ML-HSE06 gives Mg2CrVO6 (Amm2) a predicted bandgap of 2.5 eV.
ML-r2SCAN gives PRh2Te3 (P21) a shear elastic modulus of 63 GPa.
an ML model of a dielectric-dependent hybrid + spin-orbit coupling gives the interface of Sr0.5Pb0.5Sn0.75Ti0.25O3 with SrSnO3 grown on NdGaO3(001) (remark: this method failed a lab check) a valence band offset of the first layer with respect to the second layer of 1.5 eV.
ML-r2SCAN with HSE06's shift predicts that melt-quenched amorphous (HfO2)0.91(MgO)0.09 (remark: a learned potential made the glass; this method failed a lab check) has a predicted Eg (Tauc) of 5.5 eV.
ML-HSE06 + spin-orbit coupling gives the interface of InxGa1−xP (x = 0.3125) with Al0.125Ga0.875P0.5Sb0.5 grown on In0.25Ga0.75As(001) (remark: this method failed a lab check) a conduction band offset of the second layer with respect to the first layer of 0.2 eV.
ML-r2SCAN predicts that melt-quenched amorphous Si37Sb38Te25 (at.%) (remark: a learned potential made the glass) has a static dielectric constant of 23.
ML-r2SCAN predicts that Y3Ni3Zn (100) (Cmcm) has an E_vac − EF of 3.2 eV.
ML-r2SCAN with HSE06's shift predicts that melt-quenched amorphous Ti38As18Se44 (at.%) (remark: a learned potential made the glass; this method failed a lab check) has a predicted Eg (Tauc) of 1.9 eV.
ML-r2SCAN gives the Sn–In antisite pair in MgInSn2 (P4/mmm) (charge: 0) a swap energy ΔE_swap for two nearby atoms of 0.1 eV.
ML-r2SCAN+rVV10 with HSE06 band edges predicts that a film of ZrSe2(0001) on CaMg2Sb2(0001), lattice match 2 has a valence band offset of the film with respect to the substrate of -0.7 eV.
ML-r2SCAN gives CuGa2AsTe2 (I-4m2) a shear elastic modulus of 33 GPa.
ML-r2SCAN gives ScPdBC (P21/c) a shear elastic modulus of 81 GPa.
ML-r2SCAN predicts that FePd6Sb (113) (P4/mmm) has an E_vac − EF of 4.7 eV.
ML-r2SCAN gives an amorphous SiO2–HfO2 dielectric stack incorporating a layer of Sn–In–O with cation fractions of 75% Sn and 25% In (remark: a learned potential made the glass; this method failed a lab check; the HfO2 is largely crystalline) a gate threshold voltage shift of -0.04 V.
ML-r2SCAN gives largely disordered CrBi in contact with amorphous Al2O3 (remark: a learned potential made the glass; this method failed a lab check) an EWF of 4.2 eV.
ML-r2SCAN+D3 gives amorphous Si15Te85 (remark: a learned potential made the glass) a predicted bandgap without tail states of 1.0 eV.